Estimates for ideal, clean interfaces

cubic Ca(100) grown on face-centered cubic Pt(111) | surrogate r²SCAN+rVV10 | ideal work of separation (W_sep) 3.46 J/m²
tetragonal CuAl2(101) grown on NaCl-type KH(100) | surrogate r²SCAN+rVV10 (remark: this method failed a lab check: work of separation) | ideal work of separation (W_sep) 0.69 J/m²
orthorhombic ZrPtGe(001) grown on tetragonal Ti5Si4(001) | surrogate r²SCAN+rVV10 | ideal work of separation (W_sep) 3.83 J/m²
cubic MgPd(110) grown on cubic FeNi3(111) | surrogate r²SCAN+rVV10 | ideal work of separation (W_sep) 3.36 J/m²
I41md NbP(103) on I4/mcm Ir3Si(101) | surrogate r²SCAN+rVV10 | ideal work of separation (W_sep) 3.71 J/m²
orthorhombic SrCaSn(100) grown on orthorhombic Si2N2O(110) | surrogate r²SCAN+rVV10 | ideal work of separation (W_sep) 2.27 J/m²
L12-ordered CuAu3(111) grown on cubic V3Sb(100) | surrogate r²SCAN+rVV10 | ideal work of separation (W_sep) 2.93 J/m²
cubic Nb3Al2C(100) grown on cubic Tl2PtCl6(100) | surrogate r²SCAN+rVV10 (remark: this method failed a lab check: work of separation) | ideal work of separation (W_sep) 1.44 J/m²
CrB-type NiB(010) grown on cubic NiMnSb(111) | surrogate r²SCAN+rVV10 | ideal work of separation (W_sep) 3.15 J/m²
rhombohedral La4Ti3O12(01-12) grown on orthorhombic SiS2(100) | surrogate r²SCAN+rVV10 | ideal work of separation (W_sep) 0.24 J/m²
tetragonal Zr3GeO8(001) grown on trigonal CdAs2O6(10-10) | surrogate r²SCAN+rVV10 | ideal work of separation (W_sep) 2.39 J/m²
hexagonal AlN(10-10) grown on orthorhombic Ag2SeO4(001) | surrogate r²SCAN+rVV10 | ideal work of separation (W_sep) 1.92 J/m²